Surrogate-model predictions

ML-predicted r2SCAN+rVV10 run on AgScSe₂(101̄2) [P3̄m1] on top of Ca₂Ge(001) [Pnma] finished: ideal work of separation = 1.22 J/m2
ML-predicted r2SCAN+rVV10 run on Pd(111) [Fm3̄m] on top of Cu₂GeTe₃(121) [Imm2] finished: ideal work of separation = 2.28 J/m2
ML-predicted r2SCAN+rVV10 run on Nb₅Si₃(100) [I4/mcm] on top of ZnSiN₂(010) [Pna2₁] (remark: this method failed a lab check: work of separation) finished: ideal work of separation = 2.84 J/m2
ML-predicted r2SCAN+rVV10 run on AlAs(110) [F4̄3m] on top of RbHoSe₂(101̄1) [R3̄m] finished: ideal work of separation = 0.43 J/m2
ML-predicted r2SCAN+rVV10 run on La(111) on LiGaO₂(010) (remark: this method failed a lab check: a work of adhesion's change between two substrates) finished: ideal work of separation = 2.28 J/m2
ML-predicted r2SCAN+rVV10 run on NdS(100) [Fm3̄m] on top of As₂Te₃(100) [C2/m] (remark: this method failed a lab check: work of separation) finished: ideal work of separation = 0.63 J/m2
ML-predicted r2SCAN+rVV10 run on InGaP₂(100) [P4̄m2] [zincblende (110)] on top of PbBrF(001) [P4/nmm] finished: ideal work of separation = 0.21 J/m2
ML-predicted r2SCAN+rVV10 run on HfTe₅(021) [Cmcm] on top of Al₆Ge₅(101̄1) [R3̄c] (remark: this method failed a lab check: work of separation) finished: ideal work of separation = 0.75 J/m2
ML-predicted r2SCAN+rVV10 run on Hf₅Ge₃(101̄0) [P6₃/mcm] on top of LaGaO₃(100) [Pnma] (remark: this method failed a lab check: work of separation) finished: ideal work of separation = 3.16 J/m2
ML-predicted r2SCAN+rVV10 run on Rb₂PtCl₆(111) [Fm3̄m] on top of PtS₂(0001) [P3̄m1] finished: ideal work of separation = 0.28 J/m2
ML-predicted r2SCAN+rVV10 run on AuI(001) [P4₂/ncm] on top of SrTiO₃(100) [Pm3̄m] finished: ideal work of separation = 0.34 J/m2
ML-predicted r2SCAN+rVV10 run on LiPd(0001) [P6̄m2] on top of TiGa₃(001) [I4/mmm] finished: ideal work of separation = 3.18 J/m2
ML-predicted r2SCAN+rVV10 run on Th(100) [Fm3̄m] on top of BaAgSb(101̄0) [P6₃/mmc] (remark: this method failed a lab check: work of separation) finished: ideal work of separation = 1.11 J/m2
ML-predicted r2SCAN+rVV10 run on SrMg(110) [Pm3̄m] on top of Hf₃Ge₂(110) [P4/mbm] finished: ideal work of separation = 2.38 J/m2
ML-predicted r2SCAN+rVV10 run on Na(110) on La₂SiO₅(100) (remark: this method failed a lab check: a work of adhesion's change between two substrates) finished: ideal work of separation = 0.71 J/m2
ML-predicted r2SCAN+rVV10 run on Fm-3m LaS(100) on Fm-3m KBr(100) (remark: this method failed a lab check: work of separation) finished: ideal work of separation = 0.31 J/m2
ML-predicted r2SCAN+rVV10 run on R-3m RbErO2(0001) on R-3m NaYS2(0001) finished: ideal work of separation = 1.02 J/m2
ML-predicted r2SCAN+rVV10 run on Fe₃O₄(110) [Fd3̄m] on top of SrSnO₃(001) [Pnma] (remark: this method failed a lab check: work of separation) finished: ideal work of separation = 2.74 J/m2
ML-predicted r2SCAN+rVV10 run on Ta₃Al₂C(100) [P4₁32] on top of CaSO₄(010) [Cmcm] (remark: this method failed a lab check: work of separation) finished: ideal work of separation = 1.14 J/m2
ML-predicted r2SCAN+rVV10 run on Y₅Ge₃(101̄0) [P6₃/mcm] on top of Cr₂AlC(101̄0) [P6₃/mmc] finished: ideal work of separation = 2.13 J/m2
ML-predicted r2SCAN+rVV10 run on Ru(0001) on SiO2(100) (rutile structure) (remark: this method failed a lab check: a work of adhesion's change between two substrates) finished: ideal work of separation = 0.48 J/m2
ML-predicted r2SCAN+rVV10 run on Al(001) on Co-terminated CoSi(111) (remark: this method has passed no lab check, and failed one on pairs that react) finished: ideal work of separation = 2.71 J/m2
ML-predicted r2SCAN+rVV10 run on WC(112̄0) [P6̄m2] on top of SrMg₂Bi₂(0001) [P3̄m1] (remark: this method failed a lab check: work of separation) finished: ideal work of separation = 1.98 J/m2
ML-predicted r2SCAN+rVV10 run on LuS(100) [Fm3̄m] on top of Sn(100) [I4₁/amd] finished: ideal work of separation = 1.36 J/m2